Surrogate-model predictions

ZnO (zinc oxide), Nb–Mn complex (NbZn–MnZn) by ML-estimated HSE06 => binding energy (positive if they attract) (Mn_Zn(0) + Nb_Zn(+1) → Mn_Zn–Nb_Zn(+1)) 0.23 eV